Machine-learning estimates

With ML-HSE06, we obtain for Si on N's site in In2AlN3 (space group Cmc21) (remark: further charges may be stable) a transition level above valence band (0/-1) of 1.79 eV. With ML-r²SCAN with HSE06 band edges, we obtain for interstitial O in Mn2FeAlO6 (space group R3) (remark: further charges may be stable) a transition level above valence band (0/-1) of 1.45 eV. With ML-r²SCAN+rVV10 with HSE06 band edges, we obtain for vanadium on the copper site in chalcopyrite CuAlTe2 (remark: further charges may be stable) a transition level above valence band (0/-1) of 1.80 eV. With ML-r²SCAN with HSE06 band edges, we obtain for the point defect As_Sb in Al4Sb2O9 (space group Pbam) (remark: further charges may be stable) a transition level above valence band (0/-1) of 3.71 eV. With ML-HSE06, we obtain for the point defect C_O in Zn2Ga2O5 (space group Pbca) (remark: further charges may be stable) a transition level above valence band (0/-1) of 2.44 eV. With ML-r²SCAN+rVV10 with HSE06 band edges, we obtain for the point defect Ba_As in Ba7Ca2Bi5As (space group P3m1) (remark: further charges may be stable) a transition level above valence band (0/-1) of 0.96 eV. With ML-HSE06, we obtain for the point defect Te_Ca in Li6CaTe4 (space group P42/nmc) (remark: further charges may be stable) a transition level above valence band (0/-1) of 1.72 eV. Calculations on Ti vacancy in TiRhSb (space group F-43m) with ML-r²SCAN with HSE06 band edges (remark: further charges may be stable) yield a transition level above valence band (0/-1) of 0.29 eV. Calculations on the point defect Fe_Ge in Ag2MgGeTeS3 (space group Cm) with ML-HSE06 (remark: further charges may be stable) yield a transition level above valence band (0/-1) of 0.21 eV. Calculations on the point defect Va_Mg in SrMgSe14 (space group Imma) with ML-r²SCAN with HSE06 band edges (remark: further charges may be stable) yield a transition level above valence band (0/-1) of 0.41 eV. Calculations on Fe on Al's site in Al4SnSe7 (space group Pc) with ML-HSE06 (remark: further charges may be stable) yield a transition level above valence band (0/-1) of 0.99 eV. Calculations on the point defect B_C in antifluorite Mg2C with ML-r²SCAN with HSE06 band edges (remark: further charges may be stable) yield a transition level above valence band (0/-1) of 0.65 eV. Calculations on the point defect Ni_Nb in LuNbO4 (space group P2/c) with ML-r²SCAN with HSE06 band edges (remark: further charges may be stable) yield a transition level above valence band (0/-1) of 1.49 eV. Calculations on the point defect Mo_Sb in InGaAlSb3 (space group Imm2) with ML-HSE06 (remark: further charges may be stable) yield a transition level above valence band (0/-1) of 0.33 eV. Calculations on Zr vacancy in ZrSc2Be3N5 (space group Pbam) with ML-HSE06 (remark: further charges may be stable) yield a transition level above valence band (0/-1) of 0.31 eV. With ML-HSE06, we obtain for the point defect N_Se in CdGa4Sb4Se (space group R3m) (remark: further charges may be stable) a transition level above valence band (0/-1) of 0.02 eV. With ML-HSE06, we obtain for the point defect Ga_Al in Al2SiTe (space group I-42d) (remark: further charges may be stable) a transition level above valence band (0/-1) of 1.60 eV. Calculations on the point defect Cd_Ag in NaAgSe (space group P4/nmm) with ML-HSE06 (remark: further charges may be stable) yield a transition level above valence band (0/-1) of 1.29 eV. Calculations on H vacancy in Rb3WH7 (space group Fmm2) with ML-DD-RSH-CAM (remark: further charges may be stable) yield a transition level above valence band (0/-1) of 3.91 eV. Calculations on the point defect Mg_Ga in GaAl2As3 (space group Cc) with ML-r²SCAN with HSE06 band edges (remark: further charges may be stable) yield a transition level above valence band (0/-1) of 0.03 eV. Calculations on O on Ge's site in Cu2GeO3 (space group Cc) with ML-HSE06 (remark: further charges may be stable) yield a transition level above valence band (0/-1) of 0.53 eV. Calculations on Sb on Ge's site in Ge2TeSe (space group R3m) with ML-r²SCAN+rVV10 with HSE06 band edges (remark: further charges may be stable) yield a transition level above valence band (0/-1) of 0.01 eV. With ML-HSE06, we obtain for the point defect Va_Al in C8H12Al2O4 (space group P21/c) (remark: further charges may be stable) a transition level above valence band (0/-1) of 2.73 eV. Calculations on Cl on Se's site in CuGa2AsSe2 (space group I-4m2) with ML-r²SCAN with HSE06 band edges (remark: further charges may be stable) yield a transition level above valence band (0/-1) of 0.97 eV. Calculations on the point defect In_Al in CaAl2Te4 (space group P4/nbm) with ML-HSE06 (remark: further charges may be stable) yield a transition level above valence band (0/-1) of 2.18 eV. With ML-r²SCAN with HSE06 band edges, we obtain for Ag vacancy in Cs4AgBiTe (space group R3m) (remark: further charges may be stable) a transition level above valence band (0/-1) of 0.74 eV. Calculations on interstitial H in La2O3 (space group Ia-3) with ML-r²SCAN with HSE06 band edges (remark: further charges may be stable) yield a transition level above valence band (0/-1) of 3.25 eV. Calculations on the point defect Se_Br in Y3O4Br (space group Cmcm) with ML-HSE06 (remark: further charges may be stable) yield a transition level above valence band (0/-1) of 1.95 eV. With ML-r²SCAN with HSE06 band edges, we obtain for the point defect Hf_La in LaTaN3 (space group Cm) (remark: further charges may be stable) a transition level above valence band (0/-1) of 2.03 eV. With ML-r²SCAN with HSE06 band edges, we obtain for the point defect Co_Zn in MgZn3Se4 (space group I-42m) (remark: further charges may be stable) a transition level above valence band (0/-1) of 2.57 eV. With ML-HSE06, we obtain for the point defect C_N in Li2NpN2 (space group P-3m1) (remark: further charges may be stable) a transition level above valence band (0/-1) of 0.94 eV. With ML-r²SCAN with HSE06 band edges, we obtain for the point defect K_Mg in Li3Mg2AgI8 (space group Cmmm) (remark: further charges may be stable) a transition level above valence band (0/-1) of 0.69 eV.